ML-r²SCAN gives ZnAlPSe (R3m) a high-frequency dielectric constant ε∞ (r2SCAN) of 6.81.
ML-HSE predicts that PbPtS₂O₈ (P-31m) has an ion-clamped dielectric constant of 3.41.
ML-PBEsol+U predicts that double perovskite IrNiLa₂O₆ has an ion-clamped dielectric constant of 8.0.
ML-HSE gives MnCdTe2 (C2221) an ion-clamped dielectric constant of 6.82.
ML-r2SCANh predicts that CuBa₂TeO₆ (I4/mmm) has an ion-clamped dielectric constant of 4.35.
ML-r²SCAN gives C₁₂H₁₈Br₄ (Cc) a high-frequency dielectric constant ε∞ (r2SCAN) of 2.79.
ML-r²SCAN predicts that InGeSiP (Pmm2) has a high-frequency dielectric constant ε∞ (r2SCAN) of 12.2.
ML-HSE gives CuU₂Na₆RbSi₂O₁₄ (P-1) an ion-clamped dielectric constant of 2.92.
ML-r²SCAN gives ReMo₅YSe₈ (P1) a high-frequency dielectric constant ε∞ (r2SCAN) of 14.3.
ML-r²SCAN predicts that Mg3O(OH)4 (P-3m1) has an ion-clamped dielectric constant of 2.56.
ML-r2SCANh predicts that Mg₂CaTe₃ (Pnnm) has an ion-clamped dielectric constant of 6.10.
ML-r²SCAN predicts that AgPSe₂ (P2₁2₁2₁) has a high-frequency dielectric constant ε∞ (r2SCAN) of 8.3.
ML-HSE06, on the structure from B3LYP gives Pt₃Ti₂SrO₁₁ (Pmn2₁) an optical dielectric constant ε∞ calculated with HSE06 of 6.41.
ML-HSE gives CuCdCl₄·4H₂O (P-1) an ion-clamped dielectric constant of 2.82.
ML-HSE gives Pt₃Cs₂O₄ (Ibam) an ion-clamped dielectric constant of 4.72.
ML-r2SCAN0 gives Ga₁₃Na₁₄F₅₃ (P1) an ion-clamped dielectric constant of 1.93.
ML-HSE predicts that SnLaAgS₄ (Imma) has an ion-clamped dielectric constant of 6.57.
ML-r2SCAN and r2SCAN+rVV10 predicts that ordered Hg₀.₂Zn₀.₈Te₀.₆Se₀.₄ (P1) has an ion-clamped dielectric constant of 8.1.
ML-r2SCAN+U and HSE06 predicts that Fe₄Tb₄RaBaO₁₄ (R32) has an ion-clamped dielectric constant of 4.54.
ML-HSE gives ScSiBO₅ (P3₁21) an ion-clamped dielectric constant of 3.10.
ML-r²SCAN gives MoTbO₄F (P2₁/c) an ion-clamped dielectric constant of 3.45.
ML-HSE predicts that Se2S (C2) has an ion-clamped dielectric constant of 6.98.
ML-r²SCAN gives In₂SiO₅ (Pnma) an ion-clamped dielectric constant of 3.70.
ML-r2SCAN and r2SCAN+rVV10 predicts that HfSiTeSe₃ (Cmc2₁) has an ion-clamped dielectric constant of 9.1.